Machine-learning estimates, not calculations

According to estimated HSE06, one Be atom in place of a host Al atom adjacent to one Be atom in place of a host Al atom in α-Al2O3 (R-3c) (remark: shallow levels aren't counted) has a thermodynamic charge transition level (+1/0) from the valence band of 1 eV. At the ML-estimated HSE06 level, substitutional Fe on the Al site adjacent to Mn substituting for Al in wurtzite AlN (remark: shallow levels aren't counted) shows a position of the +1/0 level above the VBM of 1.31 eV. According to estimated HSE06, La replacing a Hf atom beside substitutional Ba on the Hf sublattice in monoclinic HfO2 has a neutral binding energy of 0.7 eV. According to ML-HSE06, Te at a N site paired with a Si vacancy in sinoite (Si2N2O) (remark: shallow levels aren't counted) has a thermodynamic charge transition level (-2/-3) from the valence band of 4.63 eV. According to ML-predicted HSE06, N on Si's site next to interstitial Li in 4H-SiC (remark: shallow levels aren't counted) has a position of the +1/0 level above the VBM of 1.59 eV. At the ML-estimated HSE06 level, the Fe_i-H_i complex in cubic Sc2O3 (remark: shallow levels aren't counted) shows a transition level below conduction band (+1/0) of 2.25 eV. According to estimated HSE06, the nearest-neighbour configuration of Cu at an interstitial site and one W atom in place of a host Zr atom in Hf0.5Zr0.5O2 in hafnia's polar orthorhombic form, with Hf and Zr in alternate (001) planes has a reaction energy gain for W_Zr(-2) + Cu_i(-1) → W_Zr–Cu_i(-3) of 0.9 eV. According to estimated r2SCAN, Bi_Ni + V_Ni complex in fluorite-type NiSi2 has a migration barrier of 3.56 eV. According to ML-predicted HSE06, interstitial Co next to interstitial Li in diamond-cubic Ge has a binding energy for Co_i(+1) + Li_i(+1) + 2 e⁻ → Co_i–Li_i(0) of 0.02 eV. At the ML-predicted HSE06 level, Ba on Mo's site next to N on S's site in 2H-MoS2 (remark: shallow levels aren't counted) shows a thermodynamic charge transition level (0/-1) from the valence band of 0.35 eV. According to estimated r2SCAN, diffusing Be interstitials with charge 0 in CdTe (zinc-blende) has a hopping barrier for long-range diffusion of 0.62 eV. According to surrogate HSE06, a nearest-neighbor pair of phosphorus at a germanium site and substitutional barium on the germanium sublattice in rutile GeO2 has a binding energy for E_F pinned at the conduction band's bottom of 1.36 eV. According to ML-predicted HSE06, C substituting for O directly beside Si occupying one Sn site in rutile SnO2 has a neutral complex dissociation energy of 1.36 eV. At the ML-HSE06 level, a nearest-neighbor pair of interstitial K and a Lu_Si substitution in alpha-quartz SiO2 (P3221) (remark: shallow levels aren't counted) shows a +1/0 charge-state transition energy above the VBM of 1.22 eV. According to surrogate r2SCAN, mobile interstitial Be, q = +2 in SnO (tetragonal) has a diffusion barrier of 0.74 eV. According to ML-HSE06, a single Si atom replacing In paired with one Mn atom in an interstitial position at nearest-neighbour distance in bixbyite In2O3 has a binding energy (positive if they attract) (between neutral defects) of 0.68 eV. At the estimated HSE06 level, Mo on Zn's site next to Na on Zn's site in wurtzite ZnO shows a complex binding energy, Mo_Zn(+1) + Na_Zn(-1) → Mo_Zn–Na_Zn(0) of 0.55 eV. At the ML-HSE06 level, substitutional Sn on the Zr sublattice beside substitutional Al on the Zr sublattice in monoclinic ZrO2 (remark: shallow levels aren't counted) shows a E(-1/-3) − E_VBM of 4.21 eV. According to estimated HSE06, In interstitial with charge +1 in WSe2 (P63/mmc) (bulk 2H) has a long-range migration barrier of 1.53 eV. At the surrogate HSE06 level, Ge on Ca's site next to I on F's site in CaF2 (Fm-3m) shows a binding energy (positive if they attract) (Ge_Ca(0) + I_F(0) → Ge_Ca–I_F(0)) of 1.34 eV. At the surrogate r2SCAN level, the +1 state of Mn on Ga moving with a neighbouring V_Ga in β-Ga2O3 shows a kinetic barrier to long-range diffusion of 2.69 eV. At the ML-HSE06 level, the Te_N-Na_i complex in wurtzite GaN shows a binding energy (positive if they attract) (Fermi level at mid-gap) of -0.2 eV. According to ML-HSE06, the In interstitial with charge +3 in LiTaO3 (R3c) (rhombohedral) has a migration barrier of 2.04 eV. At the surrogate r2SCAN level, Ti migration by the vacancy mechanism in Si (Fd-3m) (diamond-cubic, on Si's site, paired with a vacancy of Si, charge -2) shows a long-range migration barrier of 1.81 eV. At the ML-r2SCAN level, the +1 state of interstitial Co in SiGe (ordered zinc-blende) shows a migration barrier of 0.59 eV. According to ML-HSE06, Ga on O's site next to Mo on Ti's site in anatase TiO2 has a binding energy (positive if they attract) (Ga_O(0) + Mo_Ti(+2) → Ga_O–Mo_Ti(+2)) of 0.52 eV. According to surrogate HSE06, the Ga_Si-P_N pair in β-Si3N4 (remark: shallow levels aren't counted) has a +1/0 thermodynamic level (from VBM) of 1.47 eV. At the estimated HSE06 level, a nearest-neighbor pair of Bi substituting for C and substitutional Al on the C sublattice in cubic diamond (C) (remark: shallow levels aren't counted) shows a ε(+2/+1) referenced to the valence band edge of 1.24 eV.